Formula; Space group; Functional; E(VB) − E(VB−1) [eV]
Ho3Mg2H3S5; Imm2, #44; ML-DFT-r2SCAN; 0.478
K3ReAs4(As2); P21/c, #14; ML-DFT-r2SCAN; 0.000
BaZn2OsH8; P42/mmc; ML-DFT-r2SCAN; 0.007
ordered K2.5Na2.5AgSeO2; P4/mmm, #123; ML-r²SCAN+rVV10; 0.002
HgGeSe; Pmn21; ML-r²SCAN+rVV10; 0.475
ordered SrMg0.5Zn0.5B2O5; C2, #5; ML-DFT-r2SCAN; 0.085
La3Y2Al3O12; Ia-3d, #230; ML-DFT-r2SCAN; 0.000
La2CoAlO6; R-3, #148; ML-r²SCAN+U; 0.008
Rb3YI6; C2/c, #15; ML-r²SCAN+rVV10; 0.001
Li2BiAsS4; Imma, #74; ML-DFT-r2SCAN; 0.357
ZnGa4As4S; R3m, #160; ML-DFT-r2SCAN; 0.001
O14H17ClN2; P21, #4; ML-r²SCAN+rVV10; 0.001
U3Te9H24N8O12; R-3m, #166; ML-r²SCAN+rVV10; 0.025
Cs2Li2TiSe4; P42/mcm, #132; ML-r²SCAN+rVV10; 0.058
Pu3ZrF16; P-1; ML-DFT-r2SCAN; 0.017
BH2BrI; Pna21, #33; ML-r²SCAN+rVV10; 0.002